About these data: all values are estimated by a machine-learned model of the named method and are neither calculated nor measured. Some random noise has been added.

Question: For the Ta interstitial paired with substitutional Pt on the Ge site at nearest-neighbour distance in SiGe, ordered as zinc blende (the real alloy is random), what is the pairing energy (isolated neutral defects minus neutral pair, positive if bound) in ML-HSE06? Answer: 1.8 eV.
If ML-HSE06 is used for an extra Cr atom between lattice sites paired with one Se atom in place of a host Ge atom at nearest-neighbour distance in SiGe (F-43m), the resulting pair binding strength (energy by which the neutral pair lies below its separate neutral constituents) is 0.6 eV.
The predicted binding energy (cost of moving the two defects far apart, all species neutral) for the first-neighbour pair formed by Cd substituting for Ge and W at a site normally held by Si in SiGe, using ML-HSE06, is 0.1 eV.
The entry for the complex formed when one Cr atom in an interstitial position joins a vacancy decorated with three N on adjacent substitutional sites in Si (remark: all defects neutral) records the ML-HSE06 incremental interstitial binding energy as about 1.1 eV.
Our ML-HSE06 estimate of the pair binding strength (energy by which the neutral pair lies below its separate neutral constituents) for one Ru atom in place of a host Si atom adjacent to an interstitial Pd atom in SiGe is 1.3 eV.
Note on an interstitial Nb atom added to a vacancy decorated with four Al on adjacent substitutional sites in Ge (Fd-3m) (remark: all defects neutral): binding energy of the added interstitial with ML-HSE06 is about 2.23 eV.
For the vacancy-dopant cluster binding energy (amount by which the neutral cluster lies below all its isolated neutral parts) for the vacancy-dopant cluster SbIn2V in germanium, the ML-HSE06 value is 3.85 eV.
Applied to a complex of one vacancy and one Se on adjoining lattice sites in silicon with interstitial N attached, ML-HSE06 gives the attachment energy (one extra neutral interstitial joining a neutral cluster, positive if bound) as 3.9 eV.
With ML-HSE06, the neutral binding energy (referenced to the two isolated neutral defects, positive if pairing is favoured) for the first-neighbour pair formed by one La atom in place of a host Si atom and a substitutional Al atom in Si (Fd-3m) is 1.3 eV.
The ML-HSE06 result for the pair dissociation energy (energy needed to split the neutral pair into isolated neutral defects) of Y on the Ge sublattice next to substitutional Cd in germanium is 1.1 eV.
ML-HSE06 predicts the defect-pair binding energy for substitutional Zr on the Si site and N at a site normally held by Ge side by side in SiGe, ordered as zinc blende (the real alloy is random) (remark: all defects neutral) to be about 2.64 eV.
When an extra Zn atom between lattice sites and the Ru_i defect in adjacent positions in the Ge (Fd-3m) lattice (remark: all defects neutral) is treated with ML-HSE06, the defect-pair binding energy is 1.09 eV.
Checked the ML-HSE06 neutral binding energy (referenced to the two isolated neutral defects, positive if pairing is favoured) for SiGe with Ru occupying one Si site sitting right next to one Cu atom in place of a host Ge atom and got 0.5 eV.
We report the ML-HSE06 interstitial trapping energy (energy before capture minus energy after, neutral charge states throughout) for the complex formed when an interstitial Mo atom joins a vacancy whose nearest neighbours include two Al in germanium as 2.5 eV.
Property: pairwise binding energy; system: the first-neighbour pair formed by Ni on the Ge sublattice and a monovacancy in Ge (remark: all defects neutral); ML-HSE06 value: about 0.90 eV.
